| crystal | space group | case | functional | surface energy [J/m2] |
|---|---|---|---|---|
| CaCu2Ba2Se4(001) surface | I-4m2, #119 | - | ML-r2SCAN+rVV10 | 0.61 |
| Ba2ZnCdBi2P2 | C2 | (110) surface | ML-r2SCAN+rVV10 | 0.60 |
| Y2C2Te | C2/c | (10-1) surface | ML-r2SCAN | 0.61 |
| Ba2Sc2Bi2Te(101) surface | I4/mmm, #139 | - | ML-r2SCAN+rVV10 | 0.69 |